About these data: all values are estimated by a machine-learned model of the named method and are neither calculated nor measured. Some random noise has been added.

The table lists the estimated r2SCAN dopant segregation energy (best interface site relative to the semiconductor interior, negative if the interface is preferred) for the As-on-Ge substitution at the interface of Ge(001) with an overlayer of amorphous SiO2 (remark: an idealized interface; a learned potential made the glass) as -0.6 eV.
Estimated bulk-to-interface segregation energy for N at an interstitial site at the interface between Ni3Si (Cu3Au type) and Ge(110) (remark: an idealized interface) (estimated r2SCAN): about -1.4 eV.
If estimated r2SCAN is used for a substitutional In atom at the plane of contact between HfC and SiGe(001) (remark: an idealized interface), the resulting interfacial segregation energy is about -1.0 eV.
For S substituting for Si at the interface of Si(110) with an overlayer of Rh2Si (Co2Si type) (remark: an idealized interface), the segregation energy (final minus initial energy as the dopant leaves the semiconductor interior for the best interface site) expected from estimated r2SCAN is -2.2 eV.
Question: For Te substituting for Si at the SiGe(110) face beneath a layer of Tl (hcp) (remark: an idealized interface), what is the segregation energy per atom (most stable interface position minus a position inside the semiconductor) in estimated r2SCAN? Answer: about -2.7 eV.
The estimated r2SCAN functional places the segregation energy for the Hf5Ge3/Si(001) interface with an extra Cr atom between lattice sites (remark: an idealized interface) at -2.7 eV.
In the case of Zn occupying one Si site at the plane of contact between ErBi and Si(111) (remark: an idealized interface), the interfacial segregation energy from estimated r2SCAN is about -1.6 eV.
In the case of In at a site normally held by Si at the Si(001) face beneath a layer of amorphous Ba0.8La0.2O1.1 (remark: an idealized interface; a learned potential made the glass), the interface segregation energy from estimated r2SCAN is -0.45 eV.
Estimated bulk-to-interface segregation energy for one Nb atom in an interstitial position at the boundary between Si(111) and a film of WC (remark: an idealized interface) (estimated r2SCAN): -2.5 eV.
Here the solute segregation energy (energy with the dopant at its preferred interface site less that with it in the semiconductor) for an interface between amorphous Al2O3 and Si3Ge(001) containing one Ti atom in an interstitial position (remark: an idealized interface; a learned potential made the glass) is given by estimated r2SCAN as -1.5 eV.
For an interface between amorphous Al0.6Hf0.4O1.7 and SiGe(001) containing the Mn interstitial (remark: an idealized interface; a learned potential made the glass), the segregation energy per atom (most stable interface position minus a position inside the semiconductor) at the estimated r2SCAN level of theory is -0.1 eV.
Estimated r2SCAN | a substitutional B atom where NiSi2 meets Si(110) (remark: an idealized interface) | interface segregation energy (referenced to the dopant inside the semiconductor, negative if the best interface site attracts it) | about -0.9 eV
